Machine-learning estimates, not calculations

When a LaPd3(100) (Pm-3m)/Zr5Al3C(10-10) (P63/mcm) junction is calculated with estimated r2SCAN+rVV10, the work of separation is 3.94 J/m2.
We ran estimated r2SCAN+rVV10 on a CdS(110) (F-43m)/LaCuOS(102) (P4/nmm) junction and found that its work of separation is 0.83 J/m2.
We ran estimated r2SCAN+rVV10 on a LaRh(001) (Cmcm)/Gd2BiO2(001) (I4/mmm) junction and found that its work of separation is 2.37 J/m2.
We ran estimated r2SCAN+rVV10 on a WC(10-11) (P-6m2)/HoTe(100) (Fm-3m) junction and found that its work of separation is 2.17 J/m2.
When Pm-3m Cu3Au(111) on Fm-3m YH2(111) is calculated with estimated r2SCAN+rVV10, the work of separation is 1.98 J/m2.
We ran estimated r2SCAN+rVV10 on a Pt3Sn(111)/NiSi2(110) stack (remark: this method has passed no lab check, and failed one on pairs that react) and found that its work of separation is 2.9 J/m2.
When a CaTi2O4(010) (Cmcm)/SrCaSn(100) (Pnma) junction is calculated with estimated r2SCAN+rVV10 (remark: this method failed a lab check: work of separation), the work of separation is 1.22 J/m2.
When a PdGa(100) (P213)/Ta2Se3(10-1) (P21/m) junction is calculated with estimated r2SCAN+rVV10, the work of separation is 0.84 J/m2.
When P4/mbm V3B2(110) on P-3m1 CaCd2As2(10-11) is calculated with estimated r2SCAN+rVV10 (remark: this method failed a lab check: work of separation), the work of separation is 2.42 J/m2.
When a CuAu(101)/LaScO3(010) stack is calculated with estimated r2SCAN+rVV10 (remark: this method failed a lab check: a work of adhesion's change between two substrates), the work of separation is 1.17 J/m2.
We ran estimated r2SCAN+rVV10 on a MoP(10-11) (P-6m2)/BaCO3(001) (Pnma) junction (remark: this method failed a lab check: work of separation) and found that its work of separation is 0.56 J/m2.
When an AlInP2(112) (P-4m2) [zincblende (110)]/SrTe(100) (Fm-3m) junction is calculated with estimated r2SCAN+rVV10, the work of separation is 0.38 J/m2.
We ran estimated r2SCAN+rVV10 on a TaB(001) (Cmcm)/Sr2Nb5O9(001) (P4/mmm) junction and found that its work of separation is 2.65 J/m2.
When Pm-3m HfIr3(100) on Cmcm Pd3Te2(010) is calculated with estimated r2SCAN+rVV10, the work of separation is 3.63 J/m2.
We ran estimated r2SCAN+rVV10 on a NbC(100) (Fm-3m)/BaPd(010) (Cmcm) junction and found that its work of separation is 1.05 J/m2.
When a Pt(001)/baddeleyite-type HfO2(001) stack is calculated with estimated r2SCAN+rVV10 (remark: this method failed a lab check: a work of adhesion's change between two substrates), the work of separation is 1.51 J/m2.